Task: estimate the ML-r2SCAN with HSE06's shift result for amorphous As7Te79Ti14 (remark: a learned potential made the glass; this method failed a lab check).
Answer: predicted optical band gap (Tauc) 0.73 eV

Task: estimate the ML-r2SCAN meta-GGA result for a neutral Ca vacancy in Sr2Ca2Si4NO14 in P-1 (Ca-rich).
Answer: formation energy 9.77 eV

Q: What does ML-HSE06 hybrid DFT give for the Mg_Al defect in Ag2Al2TeS3 in C2 (remark: further charges may be stable)?
A: The (0/-1) charge transition level above the VBM is 0.28 eV.

Task: estimate the ML-r2SCAN meta-GGA result for the (010) face of Mn3Al2Si3 in P-1.
Answer: surface energy per unit area 1.50 J m-2

Q: What does ML-r2SCAN+rVV10 give for the (20-3) face of Ba2CdSbP in P21/m (from the bulk band edges)?
A: The ionization potential is 3.24 eV.

Q: What does ML-r2SCAN+rVV10 with HSE06 band edges give for R-3m Ca2PI(10-14) on Pn-3m Cu2O(110), fit 2?
A: The valence band discontinuity ΔEv (positive if higher in the film) is 0.33 eV.

Task: estimate the ML model of the study of adsorption in HSE06+D4 (starting from r2SCAN's structures) result for the (21-1) surface of Os3Al8 in C2/c.
Answer: ΔE_O* (HSE06+D4) -1.63 eV

Task: estimate the ML model of the study of adsorption in HSE06 (starting from r2SCAN's structures) result for the (11-1) surface of Ca2Co2Sn in C2/c.
Answer: HSE06 adsorption energy of S -2.81 eV

Task: estimate the ML-r2SCAN+rVV10 with HSE06 band edges result for the ScAl3(100)/KNbO3(100) contact (remark: this method failed a lab check).
Answer: electron barrier height -0.03 eV

Task: estimate the ML-HSE06 hybrid DFT result for HfSnPdF10 in P-3m1.
Answer: high-frequency dielectric constant ε∞ 2.28

Task: estimate the ML-r2SCAN+rVV10 result for monolayer SnSe2 on Pt(110).
Answer: rigid work of separation 2.59 J m-2

Q: What does ML-HSE06 + SOC give for MgS0.5Se0.5/Si0.75Ge0.25 on Ge(001) (remark: this method failed a lab check)?
A: The conduction band discontinuity ΔEc (positive if higher in the second layer) is -0.74 eV.